Estimated by a model fitted to DFT

{"compound": "AlAs", "system": "zinc hopping between interstitial positions, q=0", "method": "estimated r2SCAN", "migration barrier [eV]": 0.8}
{"compound": "SiC", "space_group": "F-43m", "system": "Mn migration by the interstitial mechanism, 3C, charge +3", "method": "surrogate r2SCAN", "migration barrier [eV]": 3.22}